Surrogate-model predictions

Formula  Case  Method  E_b (positive if bound) for (Be_Hf-N_O)^3+ from Be_Hf^0 + N_O^3+ [eV]
monoclinic hafnium dioxide  N on the O site paired with Be on the Hf site (N_O–Be_Hf)  estimated HSE06  4.65